Surrogate-model predictions

θ-Al2O3, Ti_Al-W_Al pair
functional: ML-estimated HSE06
binding energy with pair and constituents neutral: 0.33 eV